Machine-learning estimates, not calculations

ML-estimated r2SCAN+rVV10 predicts that Fm-3m TbAs(100) on P-62m SrAs(10-10) (remark: this method failed a lab check: work of separation) has an ideal work of separation of 0.94 J/m². ML-estimated r2SCAN+rVV10 gives a film of orthorhombic WP2(010) on TiSi2(001) (Fddd) an ideal work of separation of 2 J/m². ML-estimated r2SCAN+rVV10 gives a film of hexagonal ZrTe(11-20) on orthorhombic CuTe(001) an ideal work of separation of 0.94 J/m². ML-estimated r2SCAN+rVV10 gives a film of cubic NdCd(110) on cubic Cu3TaSe4(110) (remark: this method failed a lab check: work of separation) an ideal work of separation of 1.55 J/m². ML-estimated r2SCAN+rVV10 gives a film of hexagonal Ta2AlC(0001) on rhombohedral KDyS2(0001) (remark: this method failed a lab check: work of separation) an ideal work of separation of 0.42 J/m². ML-estimated r2SCAN+rVV10 gives Bi(0001) on top of TiSi(001) (remark: this method has passed no lab check, and failed one on pairs that react) an ideal work of separation of 0.95 J/m². ML-estimated r2SCAN+rVV10 predicts that a film of cubic Cr(100) on tetragonal TiAl(110) has an ideal work of separation of 3.79 J/m². ML-estimated r2SCAN+rVV10 gives a film of orthorhombic Pd3B(001) on tetragonal Pd4Se(110) an ideal work of separation of 3.28 J/m². ML-estimated r2SCAN+rVV10 predicts that Fm-3m Cu(100) on Pm-3m LaAlO3(100) (remark: this method failed a lab check: work of separation) has an ideal work of separation of 1.31 J/m². ML-estimated r2SCAN+rVV10 predicts that Fm-3m PbS(100) on P21/c ZrO2(110) has an ideal work of separation of 0.88 J/m². ML-estimated r2SCAN+rVV10 gives a film of cubic VH2(110) on cubic Cu(100) an ideal work of separation of 2.52 J/m². ML-estimated r2SCAN+rVV10 gives a film of cubic Ti3AlN(100) on hexagonal C(0001) an ideal work of separation of 0.86 J/m².